spinel AgInCr$_{4}$S$_{8}$ by ML-r²SCAN -> effective mass of electrons 0.34 m_0
tetragonal Zr$_{7}$MnMo$_{8}$O$_{32}$ (I-4, No. 82) by ML-r2SCAN+U -> estimated band-gap energy 1.43 eV
Sr5P9 (Fdd2) by ML-r2SCAN+rVV10 -> shear modulus G 28.0 GPa
ScF$_{3}$(110) covered by La$_{2}$BiO$_{2}$(103), lattice match 2 by ML-r2SCAN+rVV10 with HSE06 band edges (remark: this method failed a lab check) -> n-type Schottky barrier height 1.58 eV
triclinic Ti$_{8}$Ni$_{12}$Mo$_{6}$W$_{4}$S$_{18}$O$_{27}$ (P-1, No. 2) by ML-HSE06 -> ΔH$_{f}$ -1.71 eV per atom
ZrAu3 (Pmmn), (001) surface by an ML model of the study of adsorption in HSE06+D4 (starting from r2SCAN+rVV10's structures) -> ΔE$_{ads}$(CO) at the HSE06-D4 level -1.07 eV
WN2 (Cm), (112) surface by ML-RPBE -> *CO adsorption energy ΔE from RPBE -1.09 eV
rhombohedral Mg$_{12}$Ni$_{11}$O$_{33}$ (R32, No. 155) by ML-r2SCAN+U -> estimated band-gap energy 1.20 eV
monolayer InSe on Ag(111) by ML-r2SCAN+rVV10 -> unrelaxed W$_{sep}$ 0.59 J m⁻²
(012) orthorhombic Lu$_{3}$Cu$_{3}$Ga$_{8}$ surface (Immm, No. 71) by ML-r²SCAN -> surface energy γ 1.17 J m⁻²
hexagonal CsMnIrH$_{6}$ (P6$_{3}$22, No. 182) by ML-r²SCAN -> effective mass of electrons 1.18 m_0
Ru(10-11) contact to single-layer PtS$_{2}$ by ML-r2SCAN+rVV10 -> unrelaxed W$_{sep}$ 2.52 J m⁻²
orthorhombic NaLiCdBr$_{4}$ (Imma, No. 74) by ML-r2SCAN+rVV10 -> effective hole mass 2.14 m_0
(011) orthorhombic Sr$_{3}$Ag$_{6}$Cd$_{5}$ surface (Immm, No. 71) by ML-r²SCAN -> E$_{ads}$(F) from r2SCAN -2.23 eV
Y4RhSe3 (Cmmm), (311) surface by ML-r²SCAN -> workfunction 3.05 eV
InRuO3 (R32) by ML-r²SCAN -> ΔH$_{f}$ -1.31 eV per atom
a-BaYAlP (atomic ratio Ba:Y:Al:P = 58:20:11:11) by ML-r²SCAN (remark: a learned potential made the glass) -> density (d) 4.26 g cm⁻³
(010) monoclinic SrTe$_{2}$O$_{7}$ surface (P2/c, No. 13) by ML-r²SCAN -> surface energy γ 0.65 J m⁻²
a-ZrO$_{2}$/ScTl interface by ML-r²SCAN (remark: a learned potential made the glass) -> rigid work of separation 2.94 J m⁻²
amorphous Sc0.9Ga0.1O1.5 on GaN by ML-r2SCAN with hybrid band edges (remark: a learned potential made the glass; this method failed a lab check) -> electron injection barrier 1.68 eV
CuZn(110) on V2C(111) (ζ-Fe2N structure) by ML-r2SCAN+rVV10 (remark: this method failed a lab check) -> work of separation W$_{sep}$ 2.99 J m⁻²
tetragonal ZnBeCPN$_{4}$ (I-4, No. 82) by ML-r²SCAN -> bulk modulus 212 GPa
tetragonal Sr$_{2}$N$_{2}$Se (I4$_{1}$/amd, No. 141) by ML-r²SCAN -> effective hole mass 2.04 m_0
triclinic ordered Mg$_{0.5}$Cd$_{0.5}$F$_{2}$ (P-1, No. 2) by ML-HSE06 -> estimated band-gap energy 6.32 eV